(102)-oriented ordered In<sub>0.5</sub>Ga<sub>0.5</sub>BP<sub>2</sub> surface (space group No. 121) by ML-r2SCAN+rVV10 => ionization potential (IP) 5.46 eV
MgGeN2 (space group Cmce), (201) surface by ML-DFT (r2SCAN) => ionization potential (IP) 4.95 eV
(111)-oriented B<sub>2</sub>O<sub>3</sub> surface (space group No. 206) by ML-r2SCAN+rVV10 => ionization potential (IP) 8.51 eV
CaAl2O4 (space group P21/c), (010) surface by ML-DFT (r2SCAN) => ionization potential (IP) 5.96 eV
CaSrBaSi₂O₇ (space group P4̄2₁m), (211) surface by ML-DFT (r2SCAN) => ionization potential (IP) 5.28 eV
(110)-oriented AuBi<sub>2</sub>Cs<sub>3</sub>Sb<sub>2</sub> surface (space group No. 59) by ML-r2SCAN+rVV10 => ionization potential (IP) 2.57 eV
(010)-oriented CuGe<sub>2</sub>O<sub>9</sub>Zr<sub>2</sub> surface (space group No. 21) by ML-r2SCAN+U => ionization potential (IP) 7.56 eV
(011)-oriented BaCd<sub>3</sub>S<sub>4</sub> surface (space group No. 13) by ML-r2SCAN+rVV10 => ionization potential (IP) 5.44 eV
(010)-oriented B<sub>2</sub>MgO<sub>6</sub>Si surface (space group No. 13) by ML-DFT (r2SCAN) => ionization potential (IP) 7.40 eV
(001)-oriented C<sub>3</sub>Se<sub>2</sub> surface (space group No. 64) by ML-r2SCAN+rVV10 => ionization potential (IP) 5.65 eV
(101)-oriented CuO<sub>6</sub>SrTeZn surface (space group No. 129) by ML-r2SCAN+U => ionization potential (IP) 5.57 eV
(201)-oriented PbS<sub>4</sub>Sb<sub>2</sub> surface (space group No. 62) by ML-DFT (r2SCAN) => ionization potential (IP) 5.38 eV